Surrogate-model predictions

We ran surrogate r²SCAN+rVV10 on the Pd₄S(110)/Rh(110) interface and found that its work of separation (WoS) is 4.24 J/m^2.